Rough figures, taken from calculations and perturbed at random

An interstitial Cu atom next to a Zr atom occupying a Si lattice site (Cu_i–Zr_Si) in low quartz (SiO2) was studied in approximate DFT-HSE06, where its binding energy Eb (energy cost of separating the pair) for Zr_Si^{0} + Cu_i^{+1} ⇌ (Zr_Si–Cu_i)^{+1} equals 0.02 eV. A Zn atom occupying an Al lattice site next to a Ge atom occupying an Al lattice site (Zn_Al–Ge_Al) in α-Al2O3 was studied in approximate DFT-HSE06, where its binding energy Eb (energy cost of separating the pair) for EF at the VBM equals -0.32 eV. Within approximate DFT-HSE06, an O monovacancy next to an In monovacancy (V_O–V_In) in bixbyite In2O3 is found to have a binding energy Eb (energy cost of separating the pair) for EF at the CBM of 3.06 eV. A Ti atom occupying a Hf lattice site next to a Ca atom occupying a Hf lattice site (Ti_Hf–Ca_Hf) in monoclinic HfO2 in No. 14 was studied in approximate DFT-HSE06 (remark: the host may rearrange around Ca_Hf–Ti_Hf(+2); the host may rearrange around Ca_Hf(0)), where its binding energy Eb (energy cost of separating the pair) for Ca_Hf^{0} + Ti_Hf^{+1} + h⁺ ⇌ (Ca_Hf–Ti_Hf)^{+2} equals 0.91 eV. Within approximate DFT-HSE06, an Y atom occupying a Zr lattice site next to a N atom occupying an O lattice site (Y_Zr–N_O) in monoclinic ZrO2 is found to have a binding energy Eb (energy cost of separating the pair) for N_O^{+5} + Y_Zr^{-1} ⇌ (N_O–Y_Zr)^{+4} of 1.22 eV.